At the ML-r2SCAN level, the (001) surface of Ca8Ge7MoO24 (space group P-1) (from the bulk band edges) shows an IP of 4.0 eV.